Surrogate-model predictions

formula; symmetry; case; theory; result
monoclinic HfZrO4; Pc; O_i-Be_Zr, an ordered alloy; ML-predicted HSE06; binding energy (positive if they attract) (Be_Zr(-2) + O_i(0) → Be_Zr–O_i(-2)) 0.9 eV
alpha-quartz GeO2; -; La_Ge-In_Ge; ML-HSE06; binding energy (positive if they attract) (In_Ge(-1) + La_Ge(-1) → In_Ge–La_Ge(-2)) -0.71 eV
CaF2; Fm-3m; Cl on F's site next to I on F's site; ML-HSE06; binding energy (positive if they attract) (Cl_F(+2) + I_F(+3) → Cl_F–I_F(+5)) -0.14 eV
tetragonal rutile SnO2; -; N_O-Hf_Sn; ML-estimated HSE06; binding energy (positive if they attract) (Hf_Sn(0) + N_O(+5) → Hf_Sn–N_O(+5)) 0.53 eV
4H-SiC; -; Li_i-Ge_Si; ML-predicted HSE06; binding energy (positive if they attract) (between neutral defects) 0.12 eV
molybdenite (MoS2); P6_3/mmc; La_Mo-Fe_Mo; surrogate HSE06; binding energy (positive if they attract) (Fe_Mo(0) + La_Mo(0) → Fe_Mo–La_Mo(0)) 0.23 eV
tetragonal SrTiO3; I4/mcm; La_Sr-Ca_Sr; estimated HSE06; binding energy (positive if they attract) (Ca_Sr(0) + La_Sr(+1) → Ca_Sr–La_Sr(+1)) -0.18 eV
α-SnO; P4/nmm; Li_i-Te_O; estimated HSE06; binding energy (positive if they attract) (between neutral defects) 0.25 eV
rhombohedral LaAlO3; R-3c; Zn_Al-Na_Al; ML-predicted HSE06; binding energy (positive if they attract) (Na_Al(-2) + Zn_Al(-1) → Na_Al–Zn_Al(-3)) -0.31 eV
baddeleyite-type HfO2; -; Nb_Hf-F_O; ML-estimated HSE06; binding energy (positive if they attract) (between neutral defects) 1.45 eV
diamond cubic Si; Fd-3m; B on Si's site next to Pd on Si's site; ML-predicted HSE06; binding energy (positive if they attract) (B_Si(-1) + Pd_Si(0) → B_Si–Pd_Si(-1)) 0.1 eV
rutile TiO2; P42/mnm; La on Ti's site next to Mg on Ti's site; ML-predicted HSE06; binding energy (positive if they attract) (La_Ti(0) + Mg_Ti(0) → La_Ti–Mg_Ti(0)) 0.64 eV
CuAu-I ordered InGaAs2; -; W_Ga-C_In, an ordered alloy; ML-HSE06; binding energy (positive if they attract) (Fermi level at the valence band's top) -0.3 eV
A-La2O3; -; v_O-Li_La; surrogate HSE06; binding energy (positive if they attract) (Li_La(-2) + v_O(+2) → Li_La–v_O(0)) 1.15 eV
bixbyite In2O3; Ia-3; As_O-As_In; surrogate HSE06; binding energy (positive if they attract) (between neutral defects) 2.1 eV
AlN; -; Co_i-O_N; ML-estimated HSE06; binding energy (positive if they attract) (O_N(+1) + Co_i(+1) → O_N–Co_i(+2)) -0.69 eV
β-Si3N4; P63/m; Si on N's site next to interstitial vanadium (V, which isn't a vacancy); ML-predicted HSE06; binding energy (positive if they attract) (Si_N(+1) + vanadium_i(+1) → Si_N–vanadium_i(+2)) 0.8 eV
α-quartz SiO2; P3221; interstitial Cr next to interstitial N; surrogate HSE06; binding energy (positive if they attract) (Cr_i(+1) + N_i(-1) → Cr_i–N_i(0)) 2.5 eV
α-Al2O3; R-3c; Se on O's site next to a vacancy of O; ML-predicted HSE06; binding energy (positive if they attract) (Se_O(+1) + v_O(+2) → Se_O–v_O(+3)) 0.29 eV
C-type Sc2O3; -; H_i-Cu_i; ML-estimated HSE06; binding energy (positive if they attract) (Fermi level at mid-gap) 0 eV
zinc-blende GaAs; F-43m; N on As's site next to Ti on Ga's site; estimated HSE06; binding energy (positive if they attract) (N_As(0) + Ti_Ga(0) + e⁻ → N_As–Ti_Ga(-1)) 0.34 eV
cubic Y2O3; Ia-3; v_Y-Mo_Y; surrogate HSE06; binding energy (positive if they attract) (Mo_Y(+2) + v_Y(-3) → Mo_Y–v_Y(-1)) 2.04 eV
GaP; -; v_P-Sn_Ga; ML-HSE06; binding energy (positive if they attract) (Fermi level at the conduction band's bottom) 1.91 eV
ZnO; -; Sc_Zn-S_O; estimated HSE06; binding energy (positive if they attract) (S_O(0) + Sc_Zn(+1) → S_O–Sc_Zn(+1)) -0.22 eV
zinc-blende InP; F-43m; As on In's site next to Ba on In's site; ML-HSE06; binding energy (positive if they attract) (As_In(0) + Ba_In(-1) → As_In–Ba_In(-1)) 0.51 eV
h-BN; P63/mmc; F on N's site next to Nb on B's site; surrogate HSE06; binding energy (positive if they attract) (between neutral defects) 3.06 eV
Ge; -; Fe_i-Sn_Ge; ML-estimated HSE06; binding energy (positive if they attract) (Sn_Ge(0) + Fe_i(0) → Sn_Ge–Fe_i(0)) 0 eV
CdTe; -; O_Te-Ca_Cd; ML-HSE06; binding energy (positive if they attract) (between neutral defects) 0.58 eV
monoclinic ZrO2; -; N_O-Ga_O; estimated HSE06; binding energy (positive if they attract) (Ga_O(+3) + N_O(-1) → Ga_O–N_O(+2)) 2.14 eV
MgO; -; Na_Mg-C_Mg; ML-estimated HSE06; binding energy (positive if they attract) (between neutral defects) 4.64 eV
GaN; -; v_N-Sr_Ga; ML-HSE06; binding energy (positive if they attract) (between neutral defects) 4.13 eV
2H-WS2; P63/mmc; C on S's site next to Ge on W's site; ML-predicted HSE06; binding energy (positive if they attract) (C_S(0) + Ge_W(-1) → C_S–Ge_W(-1)) 0.4 eV